Estimated by a model fitted to DFT

Q: What does surrogate r2SCAN+rVV10 give for magnesium stannide (111) [Fm-3m] on copper cadmium germanium selenide (001) [I-42m]?
A: The work of interfacial separation is 0.8 J m⁻².

Q: What does surrogate r2SCAN+rVV10 give for barium peroxide (001) [I4/mmm] on ruthenium disulfide (100) [Pa-3]?
A: The work of interfacial separation is 0.7 J m⁻².

Q: What does surrogate r2SCAN+rVV10 give for Fm-3m CoSi2(110) on Fm-3m Rh2P(111)?
A: The work of interfacial separation is 3.1 J m⁻².

Q: What does surrogate r2SCAN+rVV10 give for holmium (0001) [P6_3/mmc] on gallium nitride (10-10) [P6_3mc] (remark: this method failed a lab check: work of separation)?
A: The work of interfacial separation is 3.1 J m⁻².

Q: What does surrogate r2SCAN+rVV10 give for HfIr3 (100) [Pm-3m] on ruthenium diboride (001) [Pmmn]?
A: The work of interfacial separation is 4.9 J m⁻².

Task: estimate the surrogate r2SCAN+rVV10 result for barium bromide (100) [Pnma] on magnesium pyrovanadate (010) [P-1].
Answer: work of interfacial separation 0.7 J m⁻²

Task: estimate the surrogate r2SCAN+rVV10 result for P63/mmc Tc(10-11) on Pnma YCuS2(101) (remark: this method failed a lab check: work of separation).
Answer: work of interfacial separation 2 J m⁻²

Task: estimate the surrogate r2SCAN+rVV10 result for Fd-3m NdPt2(111) on R-3m LiCoO2(0001) (remark: this method failed a lab check: work of separation).
Answer: work of interfacial separation 2.4 J m⁻²

Task: estimate the surrogate r2SCAN+rVV10 result for P63/mmc Cr2AlC(0001) on R-3c LaCuO3(11-20).
Answer: work of interfacial separation 4.8 J m⁻²

Task: estimate the surrogate r2SCAN+rVV10 result for pentavanadium trisilicide (110) [I4/mcm] on MnIr (101) [P4/mmm].
Answer: work of interfacial separation 4.4 J m⁻²

Q: What does surrogate r2SCAN+rVV10 give for Pm-3m Ti3InN(100) on P-6m2 WN(10-10)?
A: The work of interfacial separation is 4.5 J m⁻².

Q: What does surrogate r2SCAN+rVV10 give for palladium diarsenide (111) [Pa-3] on discandium carbide (0001) [P-3m1]?
A: The work of interfacial separation is 3.2 J m⁻².

Q: What does surrogate r2SCAN+rVV10 give for I4/mmm TiGa3(101) on P63/mcm Zr5Al3C(10-10)?
A: The work of interfacial separation is 3.1 J m⁻².

Task: estimate the surrogate r2SCAN+rVV10 result for BiCuS2 (001) [Pnma] on gallium nitride (10-10) [P6_3mc].
Answer: work of interfacial separation 0.8 J m⁻²

Task: estimate the surrogate r2SCAN+rVV10 result for potassium (100) [Im-3m] on lanthanum monoselenide (100) [Fm-3m].
Answer: work of interfacial separation 0.3 J m⁻²

Q: What does surrogate r2SCAN+rVV10 give for cadmium bromide (0001) [P6_3mc] [4H polytype] on potassium antimonide (0001) [P6_3/mmc]?
A: The work of interfacial separation is 0.3 J m⁻².

Task: estimate the surrogate r2SCAN+rVV10 result for magnesium diboride (10-11) [P6/mmm] on strontium chloride (111) [Fm-3m] (remark: this method failed a lab check: work of separation).
Answer: work of interfacial separation 0.5 J m⁻²

Task: estimate the surrogate r2SCAN+rVV10 result for Mo3Te4 (10-11) [R-3] on tin dioxide (110) [P4_2/mnm] (remark: this method failed a lab check: work of separation).
Answer: work of interfacial separation 0.6 J m⁻²

Task: estimate the surrogate r2SCAN+rVV10 result for potassium antimonide (10-10) [P6_3/mmc] on antimony trisulfide (100) [Pnma].
Answer: work of interfacial separation 0.5 J m⁻²

Q: What does surrogate r2SCAN+rVV10 give for silver aluminum sulfide (101) [I-42d] on copper selenophosphate (010) [Pmn2_1]?
A: The work of interfacial separation is 0.4 J m⁻².

Q: What does surrogate r2SCAN+rVV10 give for tantalum phosphide (101) [I4_1md] on PtSn2 (111) [Fm-3m]?
A: The work of interfacial separation is 1.7 J m⁻².

Task: estimate the surrogate r2SCAN+rVV10 result for Fm-3m Ca(111) on P63/mmc Cr2AlC(0001).
Answer: work of interfacial separation 2.5 J m⁻²

Q: What does surrogate r2SCAN+rVV10 give for Ti3InN (100) [Pm-3m] on indium (110) [I4/mmm]?
A: The work of interfacial separation is 2.2 J m⁻².

Task: estimate the surrogate r2SCAN+rVV10 result for tantalum arsenide (101) [I4_1md] on calcium sulfate (001) [Cmcm] (remark: this method failed a lab check: work of separation).
Answer: work of interfacial separation 0.3 J m⁻²

Task: estimate the surrogate r2SCAN+rVV10 result for F-43m NiMnSb(110) on Pna21 BiInO3(100) (remark: this method failed a lab check: work of separation).
Answer: work of interfacial separation 2 J m⁻²

Task: estimate the surrogate r2SCAN+rVV10 result for C2/m TiO(20-1) on Fm-3m Rh(110).
Answer: work of interfacial separation 4.1 J m⁻²

Q: What does surrogate r2SCAN+rVV10 give for diniobium carbide (100) [Pnma] on titanium diselenide (0001) [P-3m1]?
A: The work of interfacial separation is 2.2 J m⁻².

Task: estimate the surrogate r2SCAN+rVV10 result for indium monoselenide (0001) [R3m] on InSiTe3 (0001) [P-31m].
Answer: work of interfacial separation 0.3 J m⁻²

Q: What does surrogate r2SCAN+rVV10 give for ScRh3 (110) [Pm-3m] on silver bromide (110) [Fm-3m] (remark: this method failed a lab check: work of separation)?
A: The work of interfacial separation is 2 J m⁻².

Q: What does surrogate r2SCAN+rVV10 give for Pnma IrSi(011) on R-3m TlSbTe2(11-20) (remark: this method failed a lab check: work of separation)?
A: The work of interfacial separation is 1.1 J m⁻².

Q: What does surrogate r2SCAN+rVV10 give for SrHg (111) [Pm-3m] on LaCd (111) [Pm-3m]?
A: The work of interfacial separation is 2 J m⁻².

Task: estimate the surrogate r2SCAN+rVV10 result for Pm-3m TiRe(110) on C2/m BiSe2(100) (remark: this method failed a lab check: work of separation).
Answer: work of interfacial separation 3.2 J m⁻²